Estimated by a model fitted to DFT

When the (Ag_La + Cu_i) complex in rhombohedral perovskite LaAlO3 is calculated with ML-DFT-HSE06 (remark: shallow levels aren't counted), the (3−/1−) transition level above the valence band is 5.2 eV.

We ran ML-estimated DFT-HSE06 on the (As_N + Zr_Al) complex in wurtzite AlN and found that its Eb (Fermi energy at mid-gap, energy released on pairing) is 0.13 eV.

When Zr on Ce's site next to interstitial Ni in ceria (CeO2) in Fm-3m is calculated with surrogate DFT-HSE06, the Eb (neutral defects, energy released on pairing) is 0.58 eV.

When I migration by the interstitial mechanism in ZnO in P63mc (wurtzite, charge +1) is calculated with estimated DFT-r2SCAN, the migration barrier is 0.65 eV.

When Ti on Si's site next to interstitial C in 4H-SiC in P63mc is calculated with estimated DFT-HSE06 (remark: shallow levels aren't counted), the (0/1+) donor level above the valence band is 1.36 eV.

When a vacancy of O next to interstitial Co in beta-Ga2O3 in C2/m is calculated with ML-DFT-HSE06 (remark: shallow levels aren't counted), the (2+/3+) triple donor level above the valence band is 2.09 eV.

When Si migration by the interstitial mechanism in SnO in P4/nmm (tetragonal, charge +2) is calculated with ML-DFT-HSE06, the migration barrier is 1.07 eV.

We ran estimated DFT-HSE06 on the (Al_Ge + Cr_i) complex in α-quartz GeO2 in P3_121 and found that its Eb (Al_Ge^{1-} + Cr_i^{0} ⇌ (Al_Ge–Cr_i)^{1-}, energy released on pairing) is 0.42 eV.

We ran ML-predicted DFT-HSE06 on the (Na_Hf + Ti_Hf) complex in hafnon (HfSiO4) (remark: shallow levels aren't counted) and found that its (0/1+) donor level below the conduction band is 6.81 eV.

When the (W_Ga + Fe_i) complex in wurtzite GaN is calculated with ML-predicted DFT-HSE06 (remark: shallow levels aren't counted), the (0/1+) donor level below the conduction band is 0.44 eV.

When Ca on La's site next to Ta on La's site in hexagonal La2O3 in P-3m1 is calculated with surrogate DFT-HSE06, the Eb (Fermi energy at the conduction band edge, energy released on pairing) is -0.01 eV.

When La_i migration in ZrSiO4 in I4_1/amd (zircon-type, charge state +3) is calculated with surrogate DFT-r2SCAN, the migration barrier is 1.27 eV.

When W substituting for Zr adjacent to a vanadium interstitial in baddeleyite (ZrO2) is calculated with ML-predicted DFT-HSE06, the Eb (W_Zr^{2+} + vanadium_i^{3+} ⇌ (W_Zr–vanadium_i)^{5+}, energy released on pairing) is -0.82 eV.

When the (As_Ga + Sn_In) complex in indium gallium zinc oxide InGaZnO4 in P2/m (ordered alloy) is calculated with ML-estimated DFT-HSE06, the Eb (neutral defects, energy released on pairing) is -0.01 eV.

When W migration by the interstitial mechanism in ZnSe in F-43m (zinc-blende, charge +1) is calculated with estimated DFT-r2SCAN, the migration barrier is 0.67 eV.

When Ar_i migration in YOF in R-3m (rhombohedral, charge state 0) is calculated with surrogate DFT-r2SCAN, the migration barrier is 1.38 eV.

We ran estimated DFT-HSE06 on Be on Hf's site next to a vacancy of O in monoclinic HfO2 in P21/c (remark: shallow levels aren't counted) and found that its (1−/0) acceptor level below the conduction band is 1.05 eV.

When interstitial C next to interstitial H in α-quartz SiO2 in P3221 is calculated with surrogate DFT-HSE06, the Eb (C_i^{2+} + H_i^{1+} ⇌ (C_i–H_i)^{3+}, energy released on pairing) is -1.65 eV.

We ran ML-predicted DFT-HSE06 on the (N_Si + Te_O) complex in Si2N2O in Cmc2_1 (remark: shallow levels aren't counted) and found that its (0/1+) donor level above the valence band is 2.35 eV.

When the (S_Si + Cu_i) complex in c-Si is calculated with estimated DFT-HSE06, the Eb (Fermi energy at mid-gap, energy released on pairing) is 0.6 eV.

We ran ML-predicted DFT-HSE06 on the (V_S + O_i) complex in 2H-WS2 in P6_3/mmc and found that its Eb (V_S^{0} + O_i^{0} ⇌ (V_S–O_i)^{0}, energy released on pairing) is 1.51 eV.

When Cl substituting for O adjacent to a vanadium interstitial in α-Al2O3 is calculated with ML-predicted DFT-HSE06 (remark: shallow levels aren't counted), the (0/1+) donor level above the valence band is 6.61 eV.

We ran ML-estimated DFT-HSE06 on C on Si's site next to Ca on Si's site in β-Si3N4 in P63/m and found that its Eb (Fermi energy at the conduction band edge, energy released on pairing) is -1.33 eV.

When the (S_As + V_B) complex in c-BAs is calculated with ML-estimated DFT-HSE06, the Eb (Fermi energy at the conduction band edge, energy released on pairing) is 2.54 eV.

When Mn migration by the vacancy mechanism in NiSi in Pnma (orthorhombic, on Si's site, paired with a vacancy of Si) is calculated with ML-estimated DFT-r2SCAN, the migration barrier is 1.72 eV.

When the (I_O + Mg_Zr) complex in ordered Hf0.5Zr0.5O2 in Pc (ordered alloy) is calculated with estimated DFT-HSE06, the Eb (I_O^{1-} + Mg_Zr^{2-} ⇌ (I_O–Mg_Zr)^{3-}, energy released on pairing) is 0.53 eV.

When Si on C's site next to interstitial Co in C in Fd-3m is calculated with estimated DFT-HSE06 (remark: shallow levels aren't counted), the (0/1+) donor level above the valence band is 3.83 eV.

We ran ML-DFT-HSE06 on the (Ti_Ga + W_Ga) complex in zinc-blende GaAs and found that its Eb (Ti_Ga^{1+} + W_Ga^{1+} ⇌ (Ti_Ga–W_Ga)^{2+}, energy released on pairing) is -0.07 eV.

We ran ML-predicted DFT-HSE06 on F on O's site next to interstitial Ni in cubic Y2O3 in Ia-3 and found that its Eb (F_O^{1-} + Ni_i^{0} ⇌ (F_O–Ni_i)^{1-}, energy released on pairing) is 0.69 eV.

When Pt migration by the interstitial mechanism in SnO2 in P42/mnm (rutile, charge 0) is calculated with ML-predicted DFT-r2SCAN, the migration barrier is 0.79 eV.

We ran estimated DFT-HSE06 on Br on O's site next to N on O's site in Cu2O in Pn-3m and found that its Eb (neutral defects, energy released on pairing) is 1.15 eV.

When the (Be_Ga + La_In) complex in CuAu-I ordered In0.5Ga0.5As in P-4m2 (ordered alloy) is calculated with ML-predicted DFT-HSE06, the Eb (Fermi energy at the valence band edge, energy released on pairing) is 0.09 eV.